Estimates for ideal, clean interfaces

{"formula": "rhombohedral Ga₂O₃ (011̄2)/YNbO₄ (010) junction", "xc": "ML-r2SCAN+rVV10", "work of separation [J/m²]": 1.82}